ML estimates for known or invented materials (not first-principles results):

[ML-GW (G0W0 from r2SCAN)] Ba₂Nb₃O₁₄Tm₃ (space group Cm) (remark: 4f levels left out): estimated energy band gap = 4.68 eV
[ML-HSE06] RbK2PbF8 (space group P2/m): estimated energy band gap = 4.05 eV
[ML-HSE06] Ag₅Br₁₁Hg₁₀ (space group R3): estimated energy band gap = 2.05 eV
[ML-evGW0] As₃In₂K₂ (space group P2₁/c): estimated energy band gap = 1.46 eV
[ML-HSE06] In₂RbSc₃Sn₂Sr₄Te₁₄ (space group P-6m2): estimated energy band gap = 0.62 eV
[ML-HSE06] Br₂FeOV (space group P4₂/mmc): estimated energy band gap = 2.35 eV
[ML-HSE06] AuLaSc (space group P6₃mc): estimated energy band gap = 0.00 eV
[ML-HSE06] LiCrTiS4 (space group P2/m): estimated energy band gap = 1.04 eV
[ML-evGW0] AlCrAg4F10 (space group P21): estimated energy band gap = 4.87 eV
[ML-HSE06] Ca₂Hf₃S₈ (space group C2/m): estimated energy band gap = 2.46 eV
[ML-HSE06] Mn2MoF7 (space group C2221): estimated energy band gap = 4.34 eV
[ML-HSE06] La2Ir3Sn5 (space group P-62m): estimated energy band gap = 0.00 eV
[ML-HSE06] K4Cu7Sn6Sb10 (space group R3c): estimated energy band gap = 0.00 eV
[ML-DD-RSH-CAM with spin-orbit coupling] Ba₂CsLiS₆Sc₂ (space group P1): estimated energy band gap = 3.29 eV
[ML-HSE06] HgNaRbSnTe₄ (space group I-4): estimated energy band gap = 1.38 eV
[ML-HSE06] Ag₃BaCs₃K₁₂Mg₂Sb₈ (space group P2₁/c): estimated energy band gap = 1.63 eV